ML-r2SCAN+U and HSE06 gives perovskite MnNaF3 a low-frequency dielectric constant of 9.2.
ML-r2SCAN gives amorphous Fe97Zn3 oxide (remark: a learned potential made the glass) a static dielectric constant ε0 of 15.4.
an ML model of a learned potential gives amorphous Ge29Si17Se54 a ρ of 3.96 g/cm3.
ML-r2SCAN with HSE06 band edges predicts that O-terminated diamond (100) contacted by Mg (remark: this method failed a lab check) has an electron injection barrier of 4.08 eV.
ML-r2SCAN predicts that a (110) slab of MoNbAs4 (Cm) has a surface energy per unit area of 1.14 J/m².
ML-r2SCAN predicts that Al2O3–Y2O3–GeO2–SiO2 glass (26.9 mol% Al2O3, 22.4 mol% Y2O3, 35.8 mol% GeO2, 14.9 mol% SiO2) (remark: a learned potential made the glass) has a static dielectric constant ε0 of 10.8.
ML-r2SCAN gives amorphous Mg0.61Al0.31Ti0.08O1.235 (remark: a learned potential made the glass) a predicted band gap (tail states included) of 3.45 eV.
ML-r2SCAN+rVV10 predicts that a (001) slab of C11H6Cl2FN (P-1) has a surface energy per unit area of 0.11 J/m².
ML-r2SCAN gives amorphous Si36Ce33Al23Sn8 oxide (remark: a learned potential made the glass) a formation energy per atom (ΔEf) of -2.80 eV/atom.
ML-r2SCAN+rVV10 predicts that amorphous Si0.74Zn0.26O1.74 (remark: a learned potential made the glass) has an E-modulus of 61 GPa.
an ML model of the study of adsorption in HSE06 (starting from r2SCAN's structures) predicts that a (110) slab of inverse spinel Fe2MgO4 (P4122) has a DFT-HSE06 adsorption energy of atomic hydrogen of -1.72 eV.
ML-HSE06 predicts that CaHg2F6 (I4/mmm) has a predicted band-gap energy of 3.57 eV.
ML-r2SCAN predicts that Mg3LaSi8 (P-4m2) has a heat of formation of -0.08 eV/atom.
an ML model of a dielectric-dependent hybrid + SOC predicts that β-AlGaO3/β-Ga2O3, strained to β-Al0.5In0.25Ga1.25O3 (001) (remark: this method failed a lab check) has a conduction-band edge of β-Ga2O3 above that of β-AlGaO3 of -0.89 eV.
ML-r2SCAN predicts that amorphous Co92Si8 oxide (remark: a learned potential made the glass) has a static dielectric constant ε0 of 12.6.
ML-PBEsol predicts that a (11-24) slab of NbN (P63/mmc) has a workfunction of 3.66 eV.